README: all listed values are machine-learned estimates of what the stated method would give and should not be cited as calculations or measurements. Some random noise has been added.

For the TiNi2Ga/Si(001) interface with one Pd atom in an interstitial position (remark: an idealized interface), we find the ML-predicted r2SCAN segregation energy (best interface site versus semiconductor bulk, negative values favour pile-up) to be -1.76 eV.
The impurity-modified work of separation obtained with ML-predicted r2SCAN+rVV10 for Os(0001) on TiO2(100) (rutile structure) with 5.9 atoms of B per square nanometre trapped beneath the film (remark: this method failed a lab check: a work of adhesion's change between two substrates) is 2.0 J/m2.
For the first-neighbour pair formed by W at a site normally held by Si and the Hf_i defect in SiC (P63mc), we find the ML-predicted HSE06 binding energy (drop in energy from two distant neutral defects to one neutral pair) to be 2.7 eV.
Note that the ML-predicted r2SCAN segregation energy (minimum dopant energy over interface sites minus its energy within the semiconductor) for a single C interstitial at the Si(001) face beneath a layer of Cr3Si (remark: an idealized interface) is -2.5 eV.
The ML-predicted r2SCAN value of the dopant segregation energy (positive if the dopant prefers the semiconductor interior to every interface site) for one Pd atom in an interstitial position in the interfacial region of RhSn/Si(111) (remark: an idealized interface) is -1.5 eV.
The ML-predicted r2SCAN relaxed separation work (lower of the values for leaving the impurity on the film or on the substrate) for W(110) in contact with orthorhombic perovskite-type LaScO3(100) across an interface containing 1.1e15 S atoms per square centimetre (remark: not checked against measurements) is 0.41 J/m².
Note that the ML-predicted HSE06 pairwise binding energy for a complex of a single W interstitial and vanadium at an interstitial site at nearest-neighbour separation in monoclinic ZrO2 (remark: all defects neutral) is about 0.3 eV.
Density functional theory with ML-predicted r2SCAN puts the segregation energy (negative when the best interface site is more stable than a site inside the semiconductor) for a substitutional P atom at the interface between ReSi and SiGe(001) (remark: an idealized interface) at -1.1 eV.
What does ML-predicted HSE06 give for the defect-pair binding energy of the Cu_Ge substitutional defect and the Ta interstitial side by side in quartz-type GeO2 (remark: all defects neutral)? 6.0 eV.
Based on ML-predicted HSE06, the binding energy for one S atom in an interstitial position as a nearest neighbour of the P-on-Te substitution in zinc-blende ZnTe (remark: all defects neutral) is estimated at 0.9 eV.
The ML-predicted r2SCAN functional places the segregation energy for the P-on-Si substitution in the interfacial region of LaSi2 (ThSi2 type)/SiGe(001) (remark: an idealized interface) at -2.1 eV.
In this work, the best-site segregation energy (interface minus semiconductor interior) for Se occupying one Ge site at an interface site in the LaGe/Ge(001) stack (remark: an idealized interface) at the ML-predicted r2SCAN level is -3.24 eV.
The ML-predicted HSE06 value of the association energy (energy released on pairing, with all species neutral) for one H atom in place of a host O atom immediately neighbouring one Te atom in place of a host O atom in InGaZnO4 is 0.11 eV.
The ML-predicted HSE06 association energy (energy released on pairing, with all species neutral) for the Co interstitial immediately neighbouring the Sb_Se substitutional defect in ZnSe (F-43m) is 1.9 eV.
